Surrogate-model predictions

HfO2 (Pca21), Sn on Hf's site next to Ti on Hf's site by ML-HSE06 => binding energy (positive if they attract) (Sn_Hf(-2) + Ti_Hf(-2) → Sn_Hf–Ti_Hf(-4)) -0.31 eV